Estimates for ideal, clean interfaces

orthorhombic TiGe₂(010)/orthorhombic ThS₂(001) junction
functional: surrogate r2SCAN+rVV10
remark: this method failed a lab check: work of separation
work of separation: 1.07 J/m²

cubic Co₂FeAl(100)/hexagonal Hf₅Si₃(101̄0) junction
functional: surrogate r2SCAN+rVV10
work of separation: 4.41 J/m²

hexagonal MoP(101̄0)/rhombohedral NaHF₂(011̄2) junction
functional: surrogate r2SCAN+rVV10
remark: this method failed a lab check: work of separation
work of separation: 0.19 J/m²

Pd(111)/Ta-terminated Ta₂N(101̄1) stack
functional: surrogate r2SCAN+rVV10
remark: this method has passed no lab check, and failed one on pairs that react
work of separation: 5.17 J/m²

orthorhombic Mo₂C(010)/tetragonal CoSn₂(100) junction
functional: surrogate r2SCAN+rVV10
work of separation: 2.67 J/m²

cubic BaS(100)/tetragonal CuBS₂(101) junction
functional: surrogate r2SCAN+rVV10
work of separation: 0.97 J/m²

cubic PtSn₂(111)/rhombohedral RbDyS₂(0001) junction
functional: surrogate r2SCAN+rVV10
remark: this method failed a lab check: work of separation
work of separation: 0.34 J/m²

TiSi₂(010) (Cmcm)/cubic V₃Sn(111) junction
functional: surrogate r2SCAN+rVV10
work of separation: 3.94 J/m²

hexagonal Hf(0001)/hexagonal Zr₅Ge₃(101̄0) junction
functional: surrogate r2SCAN+rVV10
work of separation: 3.71 J/m²

orthorhombic Fe₃Al₂Si₄(001)/cubic TiRe(110) junction
functional: surrogate r2SCAN+rVV10
work of separation: 4.71 J/m²

P63/mmc Mo2GaC(0001) on I-42d CuInS2(110)
functional: surrogate r2SCAN+rVV10
remark: this method failed a lab check: work of separation
work of separation: 2.96 J/m²

orthorhombic SrNbO₃(010)/rhombohedral NaInSe₂(101̄4) junction
functional: surrogate r2SCAN+rVV10
remark: this method failed a lab check: work of separation
work of separation: 1.49 J/m²